Predictions of a model fitted to DFT:

crystal; space group; case; method; remark; result
film of CoAl(110) on C-terminated Ti3AlC(111); -; -; ML-r2SCAN+rVV10; this method failed a lab check; ideal work of separation 4.4 J/m²
niobium subcarbide; P-3m1; (10-10) surface; ML-RPBE; -; *OH adsorption energy ΔE from RPBE -2.0 eV